Surrogate-model predictions

When diffusing Cu interstitials carrying total charge 0 in bulk 2H-MoS2 is calculated with surrogate r2SCAN, the migration barrier is 0.59 eV.
We ran ML-HSE06 on Ti on the Ga sublattice in the first coordination shell of the O_i defect in wurtzite GaN (space group P63mc) and found that its binding energy (Fermi level at the valence band's top) is 0.28 eV.
When a S_C substitution paired with a Mn atom at an interstitial site in C (space group Fd-3m) is calculated with ML-HSE06, the fixed-charge binding energy for S_C(+2) + Mn_i(+1) → S_C–Mn_i(+3) is -1.66 eV.
We ran ML-predicted HSE06 on Sr on the Si sublattice as a nearest neighbour of substitutional Na on the Si site in β-Si3N4 (remark: shallow levels aren't counted) and found that its ε(+1/0) above the valence band maximum is 0.65 eV.
When a complex of substitutional K on the Hf sublattice and a Ti atom occupying a Hf site in monoclinic HfO2 is calculated with surrogate HSE06, the binding energy with the Fermi level at the host's own trapped hole's level is 0.68 eV.
When Ba on Al's site next to O on La's site in rhombohedral LaAlO3 is calculated with ML-HSE06, the equilibrium binding energy at mid-gap is 1.81 eV.
We ran estimated HSE06 on a nearest-neighbor pair of an iron atom at an interstitial site and a missing oxygen atom in InGaZnO4 (space group P2/m) (an ordered alloy) and found that its binding energy (attraction positive) for v_O(0) + Fe_i(+1) → v_O–Fe_i(+1) is 0.73 eV.
When Y_int(+1) in Al2O3 (space group R-3c) (corundum) is calculated with ML-estimated r2SCAN, the migration barrier is 2.53 eV.